Machine-learning estimates, not calculations

crystal, case, theory, result
4H-SiC, aluminum in place of one silicon atom paired with a Ge_C substitution, ML-estimated HSE06, energy gain upon Al_Si(-1) + Ge_C(0) → Al_Si–Ge_C(-1) -0.26 eV
silicon, Ba_Si-Ga_Si pair, surrogate HSE06, binding energy (positive if they attract) (Fermi level at the conduction band's bottom) 0.45 eV
polar orthorhombic HfO2, complex of the Hf vacancy and N at a site normally held by O at nearest-neighbour separation, ML-HSE06, energy released by the reaction N_O(0) + v_Hf(-1) → N_O–v_Hf(-1) 3.55 eV
θ-Al2O3, nearest-neighbor pair of N substituting for O and substitutional In on the Al sublattice, estimated HSE06, neutral binding energy 0.05 eV
β-Ga2O3, V_Ga-F_i complex, ML-HSE06, binding energy (positive if they attract) (v_Ga(+1) + F_i(-1) → v_Ga–F_i(0)) 1.86 eV